Machine-learning estimates for real and hypothetical materials (not first-principles results).

Ni2MgMn (P4/mmm) was studied in ML-DFT (r2SCAN), where its ε2 at 0.75 eV excluding the intraband (Drude) term equals 27.4. EuRu5Ga (R-3m) was studied in ML-DFT (r2SCAN), where its ε2 at 0.75 eV excluding the intraband (Drude) term equals 73. Sr2AuIrIn4 (Amm2) was studied in ML-DFT (r2SCAN), where its ε2 at 0.75 eV excluding the intraband (Drude) term equals 40.0. Ag2BiCSe4 (R3m) was studied in ML-DFT (r2SCAN), where its ε2 at 0.75 eV excluding the intraband (Drude) term equals 5.3. Within ML-r2SCAN+rVV10, LuMgSc4Se8 (R3m) is found to have an ε2 at 0.75 eV excluding the intraband (Drude) term of 1.15. Li2NiZnSb2 (F-43m) was studied in ML-DFT (r2SCAN), where its ε2 at 0.75 eV excluding the intraband (Drude) term equals 20.7. Within ML-DFT (r2SCAN), Pt2Rh4GaSb3 (P-4m2) is found to have an ε2 at 0.75 eV excluding the intraband (Drude) term of 30.9. Na2Y6In3Ga16Cu7 (P4/mmm) was studied in ML-DFT (r2SCAN), where its ε2 at 0.75 eV excluding the intraband (Drude) term equals 48.0. Within ML-DFT (r2SCAN), YCa3Ni (Pm-3m) is found to have an ε2 at 0.75 eV excluding the intraband (Drude) term of 40.7. BaSr6Zn2 (C2/m) was studied in ML-DFT (r2SCAN), where its ε2 at 0.75 eV excluding the intraband (Drude) term equals 38.0. SrMgSb2 (P4/nmm) was studied in ML-r2SCAN+rVV10, where its ε2 at 0.75 eV excluding the intraband (Drude) term equals 5.05. Sr4Mg24Ag7Pd18Au (P-1) was studied in ML-r2SCAN+rVV10, where its ε2 at 0.75 eV excluding the intraband (Drude) term equals 62. Sc2IrAu (P4mm) was studied in ML-DFT (r2SCAN), where its ε2 at 0.75 eV excluding the intraband (Drude) term equals 37.3. Within ML-DFT (r2SCAN), LaPtAuPd (F-43m) is found to have an ε2 at 0.75 eV excluding the intraband (Drude) term of 43.3. Within ML-DFT (r2SCAN), BaMgV (P4/nmm) is found to have an ε2 at 0.75 eV excluding the intraband (Drude) term of 42.6. Within ML-DFT (r2SCAN), V11CrSn8 (I-42m) is found to have an ε2 at 0.75 eV excluding the intraband (Drude) term of 34.4. Ga3Zr2Mg4 (P-3m1) was studied in ML-DFT (r2SCAN), where its ε2 at 0.75 eV excluding the intraband (Drude) term equals 34.0. Ca2N5Ag5 (Pmmm) was studied in ML-DFT (r2SCAN), where its ε2 at 0.75 eV excluding the intraband (Drude) term equals 15.2. Within ML-DFT (r2SCAN), Pm9Dy3Co6GeW (P4mm) is found to have an ε2 at 0.75 eV excluding the intraband (Drude) term of 39.8. SrSc3In4Co8 (P-31m) was studied in ML-DFT (r2SCAN), where its ε2 at 0.75 eV excluding the intraband (Drude) term equals 33.3. Within ML-DFT (r2SCAN), PtCo2Al6 (Immm) is found to have an ε2 at 0.75 eV excluding the intraband (Drude) term of 44.3. Within ML-DFT (r2SCAN), Ba6PdAg5 (R3m) is found to have an ε2 at 0.75 eV excluding the intraband (Drude) term of 14.4. Within ML-DFT (r2SCAN), Rh2IrZn (Pm) is found to have an ε2 at 0.75 eV excluding the intraband (Drude) term of 83. Within ML-DFT (r2SCAN), SrIrFGa (F-43m) is found to have an ε2 at 0.75 eV excluding the intraband (Drude) term of 4.57. TiVWRh (F-43m) was studied in ML-DFT (r2SCAN), where its ε2 at 0.75 eV excluding the intraband (Drude) term equals 79. Within ML-DFT (r2SCAN), Y4Ge3 (I-43d) is found to have an ε2 at 0.75 eV excluding the intraband (Drude) term of 24.5. Within ML-DFT (r2SCAN), BaSr7Ni8P16Rh8 (Cm) is found to have an ε2 at 0.75 eV excluding the intraband (Drude) term of 34.3. Within ML-DFT (r2SCAN), HoPt4Au (F-43m) is found to have an ε2 at 0.75 eV excluding the intraband (Drude) term of 48.5. Within ML-DFT (r2SCAN), V3Ge2Ir3Pt4 (P-6m2) is found to have an ε2 at 0.75 eV excluding the intraband (Drude) term of 48.9. MoNiPd2 (P4/mmm) was studied in ML-DFT (r2SCAN), where its ε2 at 0.75 eV excluding the intraband (Drude) term equals 66. Within ML-DFT (r2SCAN), BaBiTc4 (Imm2) is found to have an ε2 at 0.75 eV excluding the intraband (Drude) term of 39.3. Zr4Ir3Ag (Pm) was studied in ML-DFT (r2SCAN), where its ε2 at 0.75 eV excluding the intraband (Drude) term equals 45.5.